Estimates for ideal, clean interfaces

Within ML-estimated r2SCAN+rVV10, Si$_3$Ge (210) [diamond structure (310)] with a TiSi$_2$ (001) [Cmcm] overlayer (remark: this method failed a lab check: work of separation) is found to have a work of separation of 2 J/m².
YCuS$_2$ (001) with a Ga$_2$Te$_5$ (100) overlayer was studied in ML-estimated r2SCAN+rVV10, where its work of separation equals 0.3 J/m².
Nb$_2$GaC (0001) with a Co$_2$AlSi$_2$ (11-20) overlayer was studied in ML-estimated r2SCAN+rVV10, where its work of separation equals 4.5 J/m².
Within ML-estimated r2SCAN+rVV10, CrB$_4$ (001) with a hexagonal Co (10-11) overlayer is found to have a work of separation of 4.7 J/m².
Within ML-estimated r2SCAN+rVV10, Pm-3m CsPbBr3(110) on Fm-3m KH(100) is found to have a work of separation of 0.3 J/m².
In$_2$Si$_2$O$_7$ (010) with a MgPd (100) overlayer was studied in ML-estimated r2SCAN+rVV10 (remark: this method failed a lab check: work of separation), where its work of separation equals 2.5 J/m².
Within ML-estimated r2SCAN+rVV10, Nb$_3$Ge (100) with a Nb$_3$Pt (100) overlayer is found to have a work of separation of 5.2 J/m².
Within ML-estimated r2SCAN+rVV10, Fd-3m LaPt2(111) on Fm-3m CoSi2(111) is found to have a work of separation of 2.8 J/m².
SnO$_2$ (110) with a KHgF$_3$ (110) overlayer was studied in ML-estimated r2SCAN+rVV10, where its work of separation equals 1.7 J/m².
CuAlS$_2$ (110) with a Pb (110) overlayer was studied in ML-estimated r2SCAN+rVV10 (remark: this method failed a lab check: work of separation), where its work of separation equals 0.5 J/m².
Within ML-estimated r2SCAN+rVV10, SrHfO$_3$ (101) with a TiAl (001) overlayer (remark: this method failed a lab check: work of separation) is found to have a work of separation of 2.7 J/m².
TiAl(101) on SrO(001) (rock salt structure) was studied in ML-estimated r2SCAN+rVV10 (remark: this method failed a lab check: a work of adhesion's change between two substrates), where its work of separation equals 1.1 J/m².
Within ML-estimated r2SCAN+rVV10, La$_2$Sn$_2$O$_7$ (100) with a Cu$_2$ZnSnS$_4$ (001) overlayer is found to have a work of separation of 2.2 J/m².
Pm-3m TmTl(111) on I41md NbAs(001) was studied in ML-estimated r2SCAN+rVV10, where its work of separation equals 2.9 J/m².
Within ML-estimated r2SCAN+rVV10, CsAu (110) with a WB (001) overlayer (remark: this method failed a lab check: work of separation) is found to have a work of separation of 1.1 J/m².
Within ML-estimated r2SCAN+rVV10, Sm$_2$O$_2$S (01-11) with a W$_2$C (111) overlayer (remark: this method failed a lab check: work of separation) is found to have a work of separation of 2 J/m².
Im-3m Ta(110) on Fm-3m KCl(100) was studied in ML-estimated r2SCAN+rVV10 (remark: this method failed a lab check: work of separation), where its work of separation equals 0.4 J/m².
Within ML-estimated r2SCAN+rVV10, Fm-3m Rh2P(111) on P42/mnm MnF2(110) (remark: this method failed a lab check: work of separation) is found to have a work of separation of 0.6 J/m².
Within ML-estimated r2SCAN+rVV10, AgLaOS (001) with a ScPdSb (100) overlayer is found to have a work of separation of 1.6 J/m².
Sr$_3$BiN (100) with a NbAs (103) overlayer was studied in ML-estimated r2SCAN+rVV10 (remark: this method failed a lab check: work of separation), where its work of separation equals 1.3 J/m².
CaZrO$_3$ (010) with an As$_2$Te$_3$ (100) overlayer was studied in ML-estimated r2SCAN+rVV10, where its work of separation equals 0.3 J/m².
Within ML-estimated r2SCAN+rVV10, ScVO$_4$ (101) with a RhTe (10-10) overlayer (remark: this method failed a lab check: work of separation) is found to have a work of separation of 0.4 J/m².
YIr$_2$ (111) with an Al (100) overlayer was studied in ML-estimated r2SCAN+rVV10, where its work of separation equals 3.9 J/m².
Ag (001) on top of cubic perovskite-type KTaO$_3$ (110) was studied in ML-estimated r2SCAN+rVV10 (remark: this method failed a lab check: a work of adhesion's change between two substrates), where its work of separation equals 0.7 J/m².